1. triclinic C10H17N3O6 (P-1): ML-r2SCAN+rVV10 conduction-band effective mass 9 m₀
2. triclinic Si11H17Cl3O4S (P-1): ML-r2SCAN+rVV10 conduction-band effective mass 3 m₀
3. monoclinic Ag3RuF7 (Cm): ML-r2SCAN meta-GGA conduction-band effective mass 13 m₀
4. trigonal AlCrReO8 (P3m1): ML-r2SCAN+rVV10 conduction-band effective mass 9 m₀
5. rhombohedral RbVCl3 (R-3c): ML-r2SCAN+U+rVV10 conduction-band effective mass 6 m₀
6. monoclinic Ca16P4SCl18 (P21): ML-r2SCAN+rVV10 conduction-band effective mass 0.8 m₀
7. orthorhombic Th4MnC3O16 (Pbam): ML-r2SCAN+rVV10 conduction-band effective mass 13 m₀
8. orthorhombic Ra2H3I (Pmma): ML-r2SCAN meta-GGA conduction-band effective mass 0.6 m₀
9. triclinic C11H13N5 (P-1): ML-r2SCAN+rVV10 conduction-band effective mass 6 m₀
10. Ba6ZnRu2O12 (C2/m): ML-r2SCAN meta-GGA conduction-band effective mass 9 m₀
11. RbNbO2S6 (Fdd2): ML-r2SCAN+rVV10 conduction-band effective mass 4 m₀
12. C13H9Cl2NO3S (P-1): ML-r2SCAN+rVV10 conduction-band effective mass 8 m₀
13. triclinic Cr6Sn2GeW3O24 (P-1): ML-r2SCAN meta-GGA conduction-band effective mass 3 m₀
14. triclinic Rb4GeSO3 (P1): ML-r2SCAN meta-GGA conduction-band effective mass 0.4 m₀
15. Mn3PdF8 (Cmmm): ML-r2SCAN+U conduction-band effective mass 5 m₀
16. triclinic Ba3TiGe2As6O24 (P-1): ML-r2SCAN meta-GGA conduction-band effective mass 8 m₀